# Neural-network predictions for known or invented materials

Calculations on Se vacancy in CsFeSe2 in C2/c (in the growth that favours it most) with ML-r2SCAN+rVV10 with HSE06 band edges (remark: further charges may be stable) yield a charge-state +1 formation energy (E$_{F}$ at the VB maximum) of 0.7 eV.

Calculations on F on Te's site in CdTe in F-43m (in the growth that favours it most) with ML-r2SCAN+rVV10 with HSE06 band edges (remark: further charges may be stable) yield a charge-state +1 formation energy (E$_{F}$ at the VB maximum) of 0.6 eV.

With ML-r2SCAN with HSE06 band edges, we obtain for Cl on O's site in Mg11Al14O32 in C2 (in the growth that favours it most) (remark: further charges may be stable) a charge-state +1 formation energy (E$_{F}$ at the VB maximum) of -2.5 eV.

Calculations on Te$_{i}$ in tetragonal Cd$_{3}$HgTe$_{4}$ in I-42m, no. 121 (at the chemical potential limit most favorable to the defect) with ML-r2SCAN+rVV10 with HSE06 band edges (remark: further charges may be stable) yield a charge-state +1 formation energy (E$_{F}$ at the VB maximum) of 1.4 eV.